Estimates, from a fitted model

For each compound: ML-estimated Debye θ [K]; ML-estimated highest phonon frequency [cm⁻¹]
Fe0.6Ni0.4B 683 776
BaBe9Co2 587 700
LaAgSn3 202 175
LuP2Pt4 218 406
BaAsPd5 245 217
V5AuO14 350 1010
Nd2CuP8 386 447
EuBi3Pd2 160 152